Properties predicted by machine learning for known or invented materials.

ML-r2SCAN + SOC predicts that C17H16N4S (#2) has an energy separation of the spin-split valence bands of 0.00 meV.

ML-r2SCAN gives HfMoSb4 (Cm) a B/G of 1.41.